Compound, Functional, Remark, p-type barrier height [eV]
P42/mnm IrO2(100) on P42/mnm MgSb2O6(001), ML-r2SCAN+rVV10 with HSE06 band edges, this method failed a lab check, 2.2
film of P6/mmm HfB₂(101̄1) on Pm3̄m BaZrO₃(100), ML-r2SCAN+rVV10 with HSE06 band edges, this method failed a lab check, 3.4
film of Fm3̄m NiSi₂(111) on P6₃mc BeO(0001)A, ML-r2SCAN+rVV10 with HSE06 band edges, this method failed a lab check, 4.9
film of P3̄m1 PtTe₂(0001) on F4̄3m BN(110), ML-r2SCAN+rVV10 with HSE06 band edges, this method failed a lab check, 3.6
"film of P6/mmm HfB₂(101̄1) on Cmc2₁ Si₂N₂O(100), coincidence cell 2", ML-r2SCAN+rVV10 with HSE06 band edges, this method failed a lab check, 2.9
film of Pm3̄m HoHg(100) on Pnma SrZrO₃(010), ML-r2SCAN+rVV10 with HSE06 band edges, this method failed a lab check; 4f levels left out, 4.8
film of P6₃/mmc Tc(0001) on Imma NiFe₂O₄(100) [spinel (110)], ML-r2SCAN+rVV10 with HSE06 band edges, this method failed a lab check, 1.5
film of Pnma PtSi(101) on I4̄2d ZnSnSb₂(100), ML-r2SCAN+rVV10 with HSE06 band edges, this method failed a lab check, 0.0
Pm-3m Cu3Au(100) on Fm-3m BaO(100), ML-r2SCAN+rVV10 with HSE06 band edges, this method failed a lab check, 2.5
Fd-3m LaNi2(111) on Fm-3m KF(100), ML-r2SCAN+rVV10 with HSE06 band edges, this method failed a lab check, 7.2
film of P6₃/mmc Ti₂GaC(0001) on P6₃mc AlN(101̄0), ML-r2SCAN+rVV10 with HSE06 band edges, this method failed a lab check, 3.4
Fm-3m Au(100) on R-3m B6P(10-11), ML-r2SCAN+rVV10 with HSE06 band edges, this method failed a lab check, 1.5
I4/mcm TiSb2(110) on Immm Rb2PtS2(001), ML-r2SCAN+rVV10 with HSE06 band edges, this method failed a lab check, 0.4
film of Fm3̄m Ag(111) on Fm3̄m CaTe(100), ML-r2SCAN+rVV10 with HSE06 band edges, this method failed a lab check, 1.4
film of P6/mmm AlB₂(101̄2) on Pm3̄m BaSnO₃(100), ML-r2SCAN+rVV10 with HSE06 band edges, this method failed a lab check, 3.3
"film of P6₃/m Nb₃Te₄(101̄0) on Cmc2₁ Si₂N₂O(010), coincidence cell 3", ML-r2SCAN+rVV10 with HSE06 band edges, this method failed a lab check, 2.6